Machine-learning estimates, not calculations

crystal & case & theory & binding energy (positive if they attract) (between neutral defects) [eV] \\
\hline
4H-SiC & complex of substitutional aluminum on the silicon sublattice and interstitial nitrogen & surrogate HSE06 & 1.83 \\